orthorhombic Rb$_2$PtSe$_2$ (space group Cmc2$_1$, #36), selenium-site bromine, in the growth that favours it most by ML-r2SCAN with HSE06 band edges (remark: further charges may be stable) → ΔH$_f$ (E$_F$ = E$_{VBM}$ + E$_g$/2) 1.90 eV
Cu3Lu on amorphous HfO2 by ML-r²SCAN (remark: a learned potential made the glass) → work per unit area to separate the interface without relaxation 2.77 J/m^2